Properties predicted by machine learning for known or invented materials (not first-principles results)

1. MoV2O8 (Pnma): ML-r2SCAN shifted to the HSE06 gap birefringence Δn at long wavelengths 0.151
2. Na3Sb (P63/mmc): ML-r2SCAN shifted to the HSE06 gap birefringence Δn at long wavelengths 0.037